Estimated by a model fitted to DFT

h-BN [P63/mmc], Re on B's site next to Ti on B's site
functional: estimated DFT-HSE06
binding energy Eb (positive means attraction) for Re(B)[+] + Ti(B)[+] ⇌ (Re(B)-Ti(B))[2+]: 0.09 eV

m-HfO2, manganese–calcium complex (Mn(Hf)–Ca(Hf))
functional: ML-estimated DFT-HSE06
binding energy Eb (positive means attraction) for Ca(Hf)[2-] + Mn(Hf)[0] ⇌ (Ca(Hf)-Mn(Hf))[2-]: 0.31 eV

diamond cubic Si, sodium–arsenic complex (Na(i)–As(Si))
functional: surrogate DFT-HSE06
binding energy Eb (positive means attraction) for As(Si)[+] + Na(i)[+] + 2 e⁻ ⇌ (As(Si)-Na(i))[0]: 0.09 eV

monoclinic indium gallium zinc oxide InGaZnO4 [P2/m, no. 10], fluorine–phosphorus complex (F(i)–P(In)), an ordered alloy
functional: estimated DFT-HSE06
remark: shallow levels aren't counted
trap level Et − Ev (2+/+): 0.28 eV

4H-SiC, sulfur–chlorine complex (S(C)–Cl(C))
functional: ML-estimated DFT-HSE06
remark: shallow levels aren't counted
trap depth Ec − Et (0/-): 0.12 eV

wurtzite ZnO, complex formed by a vanadium interstitial and a lithium interstitial
functional: ML-DFT-HSE06
binding energy Eb (positive means attraction) for Li(i)[+] + vanadium(i)[3+] ⇌ (Li(i)-vanadium(i))[4+]: -1.19 eV

rhombohedral perovskite LaAlO3, fluorine–carbon complex (F(O)–C(O))
functional: ML-predicted DFT-HSE06
binding energy Eb (positive means attraction) for EF at midgap: 0.2 eV

wurtzite GaN [P63mc], Hf on Ga's site next to interstitial Fe
functional: ML-predicted DFT-HSE06
binding energy Eb (positive means attraction) for Hf(Ga)[+] + Fe(i)[2+] ⇌ (Hf(Ga)-Fe(i))[3+]: -0.86 eV

zinc blende GaP [F-43m, no. 216], migration of the tantalum interstitial, net charge 0
functional: ML-DFT-r2SCAN
migration barrier: 1.7 eV

zinc-blende AlAs [F-43m], Ta on Al's site next to Te on As's site
functional: estimated DFT-HSE06
binding energy Eb (positive means attraction) for EF at the CBM: 0.37 eV

bixbyite In2O3 [Ia-3], W on In's site next to a vacancy of O
functional: ML-predicted DFT-HSE06
remark: shallow levels aren't counted
trap level Et − Ev (5+/3+): 1.75 eV

θ-Al2O3 [C2/m, no. 12], migration of the antimony interstitial, triply positive
functional: ML-DFT-r2SCAN
migration barrier: 1.42 eV

rock salt TaC [Fm-3m, no. 225], Va(Ta)-mediated Ga(Ta) diffusion
functional: estimated DFT-r2SCAN
migration barrier: 4.79 eV

monoclinic hafnium zirconium oxide HfZrO4 [Pc, no. 7], tungsten–rhenium complex (W(Hf)–Re(Hf)), an ordered alloy
functional: ML-estimated DFT-HSE06
binding energy Eb (positive means attraction) for Re(Hf)[+] + W(Hf)[2+] ⇌ (Re(Hf)-W(Hf))[3+]: 0.03 eV

A-type La2O3, sulfur–nitrogen complex (S(O)–N(O))
functional: ML-DFT-HSE06
binding energy Eb (positive means attraction) for neutral defects: 0.32 eV

tetragonal SrTiO3 [I4/mcm, no. 140], silicon–silicon complex (Si(Sr)–Si(Sr))
functional: ML-predicted DFT-HSE06
binding energy Eb (positive means attraction) for Si(Sr)[2+] + Si(Sr)[2+] ⇌ (Si(Sr)-Si(Sr))[4+]: 0.52 eV

2H-WSe2, tantalum–calcium complex (Ta(W)–Ca(W))
functional: ML-predicted DFT-HSE06
binding energy Eb (positive means attraction) for neutral defects: 0.59 eV

ZnTe [F-43m], La migration by the interstitial mechanism, zinc-blende, charge +3
functional: ML-estimated DFT-r2SCAN
migration barrier: 1.24 eV

WC-type TaN [P-6m2, no. 187], Va(Ta)-mediated P(Ta) diffusion
functional: estimated DFT-r2SCAN
migration barrier: 3.75 eV

tungstenite (WS2) [P63/mmc, no. 194], iron–yttrium complex (Fe(i)–Y(W))
functional: ML-predicted DFT-HSE06
binding energy Eb (positive means attraction) for neutral defects: 2.64 eV

anatase (TiO2), tungsten–scandium complex (W(Ti)–Sc(Ti))
functional: ML-predicted DFT-HSE06
binding energy Eb (positive means attraction) for neutral defects: 2.87 eV

cubic InP [F-43m, no. 216], zirconium–tin complex (Zr(In)–Sn(In))
functional: ML-predicted DFT-HSE06
binding energy Eb (positive means attraction) for Sn(In)[+] + Zr(In)[+] ⇌ (Sn(In)-Zr(In))[2+]: -0.28 eV

beta-Si3N4 [P63/m, no. 176], tellurium–tantalum complex (Te(N)–Ta(Si))
functional: ML-predicted DFT-HSE06
binding energy Eb (positive means attraction) for EF at the CBM: 1.29 eV

rutile SnO2, complex formed by a vanadium interstitial and a lithium interstitial
functional: estimated DFT-HSE06
binding energy Eb (positive means attraction) for Li(i)[+] + vanadium(i)[0] + e⁻ ⇌ (Li(i)-vanadium(i))[0]: 0.43 eV

zinc blende ZnSe [F-43m, no. 216], migration of the chromium interstitial, net charge 0
functional: ML-DFT-r2SCAN
migration barrier: 0.67 eV

HfSiO4 [I41/amd], N on O's site next to interstitial K
functional: surrogate DFT-HSE06
binding energy Eb (positive means attraction) for N(O)[4+] + K(i)[+] ⇌ (N(O)-K(i))[5+]: -0.86 eV

monoclinic Ga2O3, gallium–niobium complex (Ga(i)–Nb(Ga))
functional: ML-estimated DFT-HSE06
binding energy Eb (positive means attraction) for Fermi level at the host's own trapped hole's level: -1.58 eV

wurtzite AlN, iron–arsenic complex (Fe(Al)–As(N))
functional: ML-predicted DFT-HSE06
remark: shallow levels aren't counted
acceptor ionization energy (0/-): 3.42 eV

CuAu-type InGaAs2, zinc–potassium complex (Zn(Ga)–K(In)), an ordered alloy
functional: ML-DFT-HSE06
binding energy Eb (positive means attraction) for EF at the VBM: 0.29 eV

tetragonal ZrO2 [P42/nmc, no. 137], migration of the gold interstitial, singly negative
functional: surrogate DFT-r2SCAN
migration barrier: 1.33 eV

C-type Sc2O3, lithium–silicon complex (Li(i)–Si(Sc))
functional: ML-DFT-HSE06
remark: shallow levels aren't counted
trap level Et − Ev (2+/0): 4.6 eV

zircon-type ZrSiO4 [I41/amd, no. 141], Va(O)-mediated C(O) diffusion, net charge 0
functional: ML-predicted DFT-HSE06
migration barrier: 2.18 eV